Calculated results with some random noise added

crystal & case & functional & remark & result \\
\hline
baddeleyite-type HfO2 & one N atom in an interstitial position with one Nb atom in place of a host Hf atom as its nearest neighbour & approximate HSE06 & Nb_Hf–N_i(-3) can rearrange into a lower defect; Nb_Hf–N_i can rearrange into a lower defect & -3/-4 thermodynamic level below the CBM 0.84 eV \\
diamond cubic Si & Ge_Si-C_i complex & approximate HSE06 & - & 0/-1 thermodynamic level below the CBM 0.26 eV \\
zinc-blende GaAs & arsenic in place of one gallium atom next to a copper atom occupying a gallium site & approximate HSE06 & - & distance of the +1/0 level below the conduction band 1.55 eV \\